Surrogate-model predictions

monoclinic TaSe3(10-2) on a rhombohedral RbHoS2(0001) substrate was studied in estimated r2SCAN+rVV10 (remark: this method failed a lab check: work of separation), where its work of separation equals 0.28 J/m².

Within estimated r2SCAN+rVV10, hexagonal NbB2(0001) on a monoclinic MoO2(10-1) substrate is found to have a work of separation of 3.74 J/m².

C15 PrPt2(111) on an ε-GaSe(0001) substrate was studied in estimated r2SCAN+rVV10 (remark: this method failed a lab check: work of separation), where its work of separation equals 1.05 J/m².

trigonal Ni2In3(10-10) on a tetragonal YSi2(001) substrate was studied in estimated r2SCAN+rVV10, where its work of separation equals 2.42 J/m².